Approximate values from a learned model for real and hypothetical materials

| formula | space group | theory | predicted Eg^dir [eV] |
|---|---|---|---|
| Al2 Ca1 O6 Th1 | Cmcm | ML-DFT-HSE06 | 5.87 |
| RbInMnF6 | F-43m | ML-r²SCAN+U | 2.83 |